Machine-learned estimates follow: all values approximate what the named method would give, and none is a calculation or measurement. Some random noise has been added.

ML-estimated HSE06 predicts the binding energy (neutral pair relative to its separate neutral parts, positive if bound) for the first-neighbour pair formed by Ti on the Zn sublattice and an interstitial Pt atom in wurtzite ZnO to be 1.47 eV.
For the Pd_Al substitutional defect paired with a vacant As site at nearest-neighbour distance in AlAs, ML-estimated HSE06 gives the pair stabilization energy (energy saved by combining two neutral defects into a neutral complex) as 2.5 eV.
We report the ML-estimated HSE06 complex binding energy (sum of the two neutral formation energies minus that of the neutral pair) for a pair of adjacent defects in bulk 2H-MoS2 comprising a single Al atom replacing Mo and one vanadium atom in an interstitial position as 2.2 eV.
Within the ML-estimated HSE06 approximation, the neutral-pair binding energy for the first-neighbour pair formed by interstitial Fe and the Ta_i defect in InGaZnO4 (P2/m) takes the value 0.5 eV.
Next is Ga occupying one Te site directly beside a single Al adatom in monolayer MoTe2, where ML-estimated HSE06 puts the pair dissociation energy (energy needed to split the neutral pair into isolated neutral defects) at 1.2 eV.
We report the ML-estimated HSE06 binding energy for S substituting for As as a nearest neighbour of one Cu atom in an interstitial position in zinc-blende BAs (remark: all defects neutral) as 0.5 eV.
The entry for the Hf_i defect immediately neighbouring Sb on the B sublattice in cubic BN (remark: all defects neutral) records the ML-estimated HSE06 defect-defect binding energy as -0.55 eV.
Property: pair stabilization energy (energy saved by combining two neutral defects into a neutral complex); system: P at a site normally held by O and one Co atom in place of a host Y atom on neighbouring sites in bixbyite Y2O3; ML-estimated HSE06 value: 2.75 eV.
According to ML-estimated HSE06, the pair dissociation energy (energy needed to split the neutral pair into isolated neutral defects) for a single Au atom replacing Zn and a single Bi atom replacing Zn side by side in zinc-blende ZnS equals 3.6 eV.
With exchange and correlation described by ML-estimated HSE06, the pairwise binding energy for a single Nb atom replacing W adjacent to a single F adatom in monolayer WSe2 (remark: all defects neutral) is about 1.4 eV.
[ML-estimated HSE06] The neutral-pair binding energy (positive when the pair is more stable than its separate neutral parts) for substitutional Pt on the Sn site and interstitial Ru on neighbouring sites in rutile SnO2 is 2.0 eV.
Evaluating the pairwise binding energy for the 1NN complex of one Cl atom in an interstitial position with Te substituting for S in ZnS (remark: all defects neutral) with ML-estimated HSE06 gives 0.5 eV.
For a system consisting of the nearest-neighbour pair of interstitial Cu and the O_i defect in SnO (P4/nmm), the ML-estimated HSE06 complex binding energy (sum of the two neutral formation energies minus that of the neutral pair) is about -0.2 eV.
What does ML-estimated HSE06 give for the binding energy (separated minus paired, all defects neutral) of interstitial Mn and an extra S atom between lattice sites in adjacent positions in the zinc-blende BAs lattice? about 1.3 eV.
Q: What is the ML-estimated HSE06 neutral-pair binding energy for interstitial N and interstitial Ti on neighbouring sites in La2O3? A: 5.23 eV.
